Predictions of a model fitted to DFT for real and hypothetical materials (not calculations):

amorphous Si-B-O-N (cation ratio Si:B = 61:39, N/(N+O) = 0.42)
functional: ML-r²SCAN with HSE06's shift
remark: a learned potential made the glass; this method failed a lab check
predicted Tauc-plot optical bandgap: 5.21 eV

amorphous Ge–As–Te–Se (24 at.% Ge, 16 at.% As, 33 at.% Te and 27 at.% Se)
functional: ML-r²SCAN with HSE06's shift
remark: a learned potential made the glass; this method failed a lab check
predicted Tauc-plot optical bandgap: 0.89 eV

amorphous Pt–Ti–Se (36 at.% Pt, 35 at.% Ti and 29 at.% Se)
functional: ML-r²SCAN with HSE06's shift
remark: a learned potential made the glass; this method failed a lab check
predicted Tauc-plot optical bandgap: 2.53 eV

amorphous Nb–As–S (31 at.% Nb, 36 at.% As and 33 at.% S)
functional: ML-r²SCAN with HSE06's shift
remark: a learned potential made the glass; this method failed a lab check
predicted Tauc-plot optical bandgap: 1.81 eV